Machine-learning estimates, not calculations

When LiGa(111) on cubic La(111) is calculated with ML-r2SCAN+rVV10, the interface separation energy is 1.5 J/m2.